Estimated by a model fitted to DFT

Pm-3m CuAu3(110) on P63/mmc Er(10-10) / ML-estimated r2SCAN+rVV10 / work of separation: 3.8 J/m²
W(110) on a K-ended KMgF₃(001) substrate / ML-estimated r2SCAN+rVV10 (remark: this method failed a lab check: a work of adhesion's change between two substrates) / work of separation: 0.3 J/m²
Nb(110) on top of LaZn(110) / ML-estimated r2SCAN+rVV10 / work of separation: 2.7 J/m²
InBi(001) on top of NiTiO₃(101̄1) / ML-estimated r2SCAN+rVV10 (remark: this method failed a lab check: work of separation) / work of separation: 0.6 J/m²
Ni₂Ge(001) on top of BeS(100) / ML-estimated r2SCAN+rVV10 (remark: this method failed a lab check: work of separation) / work of separation: 1.8 J/m²
V₅Si₃(110) on top of RuB₂(110) / ML-estimated r2SCAN+rVV10 / work of separation: 4.9 J/m²
Pt(100) on top of SiSe₂(110) / ML-estimated r2SCAN+rVV10 (remark: this method failed a lab check: work of separation) / work of separation: 1.2 J/m²
Ta₂C(0001) on top of AgAlTe₂(103) / ML-estimated r2SCAN+rVV10 (remark: this method failed a lab check: work of separation) / work of separation: 2.4 J/m²
Ru(0001) on top of W₅Si₃(101) / ML-estimated r2SCAN+rVV10 / work of separation: 5.4 J/m²
Ru(0001) on top of Pt₃Ge(112) / ML-estimated r2SCAN+rVV10 / work of separation: 3.9 J/m²
HfTe₃(001) on top of Ba₂Bi₂O₅(011) / ML-estimated r2SCAN+rVV10 (remark: this method failed a lab check: work of separation) / work of separation: 0.4 J/m²
Fm-3m AcH2(111) on Fm-3m La(100) / ML-estimated r2SCAN+rVV10 / work of separation: 1.5 J/m²
rhombohedral Ga₂O₃(011̄2) on top of triclinic HfZrO₄(001) [baddeleyite (001)] / ML-estimated r2SCAN+rVV10 / work of separation: 2.5 J/m²
P63/mmc Tb(10-10) on Cmcm NiB(010) / ML-estimated r2SCAN+rVV10 / work of separation: 3.3 J/m²
NiSi(011) on top of WTe₂(001) / ML-estimated r2SCAN+rVV10 / work of separation: 0.7 J/m²
Pnma Pd3B(110) on P21/m MoTe2(001) / ML-estimated r2SCAN+rVV10 / work of separation: 1.2 J/m²
Au(111) on top of NiGe(101) / ML-estimated r2SCAN+rVV10 / work of separation: 2.3 J/m²
P4/mmm CoPt(001) on P63/mmc Ho(0001) / ML-estimated r2SCAN+rVV10 / work of separation: 4.7 J/m²
Ni₃Ge(110) on top of PdCoO₂(011̄5) / ML-estimated r2SCAN+rVV10 / work of separation: 3.1 J/m²
P63/mmc Cr2AlC(0001) on R32 Ni3S2(21-31) / ML-estimated r2SCAN+rVV10 / work of separation: 3.2 J/m²
Ni₃C(011̄2) on top of BaMg₂Sb₂(101̄1) / ML-estimated r2SCAN+rVV10 (remark: this method failed a lab check: work of separation) / work of separation: 2.3 J/m²
NbAs₂(001) on top of CuBr(110) / ML-estimated r2SCAN+rVV10 (remark: this method failed a lab check: work of separation) / work of separation: 1.4 J/m²
InBi(001) on top of YH₂(110) / ML-estimated r2SCAN+rVV10 / work of separation: 1.2 J/m²
P63/mmc Ti2GaC(0001) on Pmmn Ag3Sn(100) / ML-estimated r2SCAN+rVV10 / work of separation: 3.6 J/m²